Estimates for ideal, clean interfaces

1. cubic AuZn (110)/indium monoselenide (0001) (P6₃/mmc): ML-predicted r2SCAN+rVV10 (remark: this method failed a lab check: work of separation) interface separation energy 0.41 J m-2
2. cubic PtAl (100)/β-Mn-type Mo₃Al₂C (100): ML-predicted r2SCAN+rVV10 interface separation energy 3.33 J m-2